Approximate values from a learned model (not simulated directly)

| crystal | space group | system | functional | remark | result |
|---|---|---|---|---|---|
| SrAg4In8 | I4/mmm | (114) surface | ML-r2SCAN meta-GGA | - | work function 3.9 eV |
| Ag7Rh3 | Im-3m | neutral Ag vacancy defect (Vac_Ag), Ag-rich | ML-r2SCAN meta-GGA | - | formation energy 0.9 eV |
| amorphous Sr62Si20Ni18 oxide | - | - | ML-r2SCAN+rVV10 | a learned potential made the glass | density 4.3 g/cm³ |
| ScLu3O6 | Ia-3 | temperature: 300 | ML-r2SCAN meta-GGA | - | mean lattice thermal conductivity with one isotope of each element at 300 K by the Boltzmann equation in r2SCAN 11 W/(m K) |
| Ca3Mg2Cu2Sb4 | P-3m1 | (10-10) surface, from the bulk band edges | ML-r2SCAN+rVV10 | - | ionization potential 2.5 eV |
| CrCuS2 | P6_3mc | - | ML-r2SCAN+rVV10 | - | mean lattice thermal conductivity with one isotope of each element at 300 K by the Boltzmann equation in r2SCAN 5 W/(m K) |
| RhGa on ZnSe(001) | - | - | ML-r2SCAN with HSE06 band edges | this method failed a lab check | electron barrier 1.1 eV |
| Al0.75Ga0.25As0.625Sb0.375/In0.3125Al0.6875As0.9375P0.0625 heterojunction (substrate: GaAs(001)) | - | - | ML-HSE06+SOC | this method failed a lab check | hole barrier from the first layer into the second 0.5 eV |
| ZrZnSr2Se5 | Cmc2_1 | - | ML-r2SCAN meta-GGA | - | static dielectric constant 26 |
| GaInTe3 | P6_3/mmc | neutral Te vacancy defect (Vac_Te), Te-rich | ML-r2SCAN+rVV10 | - | formation energy 1.2 eV |
| Sr5Si3 on AlGaN2(10-10) | - | - | ML-r2SCAN with HSE06 band edges | this method failed a lab check | electron barrier 1.9 eV |
| RhV | Pnma | (101)-oriented surface | ML-r2SCAN meta-GGA | - | surface energy 2.5 J/m2 |
| W5Ge | P-62m | (0001)-oriented surface | ML-RPBE | - | adsorption energy of N by RPBE -1.5 eV |
| Y3Ba2Se6 | C2/m | - | ML-r2SCAN+rVV10 | - | bulk modulus 49 GPa |
| Pb3(VO4)2 | R-3m | - | ML-HSE06 hybrid DFT | - | estimated band gap 4.1 eV |
| rhombohedral BaTiO3(11-20) with a LaScO3(001) overlayer | - | - | ML-r2SCAN+rVV10 with HSE06 band edges | - | valence offset (film less substrate) 0.2 eV |
| Au4Ni2ErK3F22 | Pna2_1 | - | ML-r2SCAN meta-GGA | - | electron effective mass 9 m_e |
| Hg0.25Cd0.75S0.8125Se0.1875/InAs heterojunction (substrate: Hg0.6875Zn0.3125Se(001)) | - | - | ML-HSE06+SOC | this method failed a lab check | electron barrier from the first layer into the second -0.1 eV |
| Y2Lu2C3 | Cc | - | ML-r2SCAN+rVV10 | - | hole mass 0.6 m_e |
| ordered Mg0.5Cd0.5Se | P3m1 | P substitutional on Se (P_Se) | ML-r2SCAN+rVV10 with HSE06 band edges | further charges may be stable | transition level above valence band (0/-1) 0.8 eV |
| melt-quenched amorphous Se-Te-As (32 at.% Te and 12 at.% As, balance Se) | - | - | ML-HSE06 hybrid DFT | a learned potential made the glass | estimated gap without tail states 1.6 eV |
| melt-quenched amorphous Hf-Al-Zr-O (cation ratio Hf:Al:Zr = 89:7:4) | - | - | ML-r2SCAN meta-GGA | a learned potential made the glass | static dielectric constant 19 |
| PtZnMg4 | I422 | - | ML-r2SCAN meta-GGA | - | plasma frequency 5.8 eV |
| TiO2(101) (I4_1/amd) with an Y2SiO5(11-1) overlayer | - | - | ML-r2SCAN+rVV10 with HSE06 band edges | - | valence offset (film less substrate) 0.0 eV |
| AsS | Pbcn | N on S's site, in the growth that favours it most | ML-r2SCAN+rVV10 with HSE06 band edges | further charges may be stable | formation energy with Fermi level in mid gap 2.3 eV |
| PaCuCsS4 | P2_1/m | - | ML-r2SCAN meta-GGA | - | formation energy -1.4 eV/atom |
| film of Sb(0001) on Sc2O3(110) | - | - | ML-r2SCAN+rVV10 | this method failed a lab check | work of separation 0.4 J/m² |
| AlBi2Se2BrCl4 | P-1 | (001)-oriented surface, from the bulk band edges | ML-HSE06 hybrid DFT | - | ionization potential 7.0 eV |
| GeV3O9 | Cc | (010)-oriented surface, from the bulk band edges | ML-r2SCAN+U | - | ionization potential 7.1 eV |
| Ti9La4Si4O30 | C2/m | - | ML-r2SCAN+U | - | formation energy -3.4 eV/atom |
| LaLuO3/Pb0.5Ba0.5HfO3 heterojunction (substrate: LaInO3(001)) | - | - | an ML model of a dielectric-dependent hybrid+SOC | this method failed a lab check | hole barrier from the first layer into the second 0.0 eV |
| orthorhombic BiVO4(010) with a MgI2(0001) overlayer | - | - | ML-r2SCAN+rVV10 with HSE06 band edges | - | valence offset (film less substrate) 1.3 eV |